At the ML-r2SCAN+rVV10 and r2SCAN level, C10S2Cl6 in Pc, monoclinic shows a hole polaron binding of 49 meV.